Estimated by a model fitted to DFT

Compound & Space group & System & Theory & Migration barrier [eV] \\
\hline
InGaAs2 & P-4m2 & Mn migration by the interstitial mechanism, ordered zinc-blende, charge +1 & ML-predicted r²SCAN & 0.45 \\
rutile GeO2 & P42/mnm, #136 & migration of the nitrogen interstitial, +3 charge state & ML-estimated r²SCAN & 1.16 \\
bixbyite Y2O3 & Ia-3, #206 & chlorine–vacancy pair moving on the oxygen sublattice, +1 charge state & surrogate HSE & 2.88 \\
3C-SiC & F-43m, #216 & migration of the arsenic interstitial, +2 charge state & ML-predicted r²SCAN & 2.77 \\